{"compound": "BIrPt₆", "space_group": "I4/mmm", "method": "ML-r2SCAN meta-GGA", "spin polarization ratio at the Fermi level [%]": -6}